Estimated by a model fitted to DFT

wurtzite AlN, interstitial H next to interstitial N | surrogate HSE06 (remark: shallow levels aren't counted) | +1/0 transition level relative to the CBM (downward): 4.2 eV
3C-SiC, B on C's site next to Ge on C's site | ML-HSE06 (remark: shallow levels aren't counted) | depth of the 0/-1 level below the CBM: 1.03 eV
m-ZrO2, V_O defect in the first coordination shell of the Na_Zr substitutional defect | surrogate HSE06 (remark: shallow levels aren't counted) | transition level below conduction band (-1/-2): 0.69 eV
Hf0.5Zr0.5O2 in hafnia's polar orthorhombic form, with Hf and Zr in alternate (001) planes, Zn on Zr's site next to interstitial Cr | estimated HSE06 (remark: shallow levels aren't counted) | CBM-referenced depth of ε(+1/0): 2.9 eV